Estimates for ideal, clean interfaces

ML-r²SCAN+rVV10 predicts that P63/mmc CuS(0001) on I4/mmm WSi2(001) has an ideal work of separation (W_sep) of 2.14 J/m².
ML-r²SCAN+rVV10 predicts that 1T'-MoTe2(001) on yttrium dihydride (111) has an ideal work of separation (W_sep) of 1.31 J/m².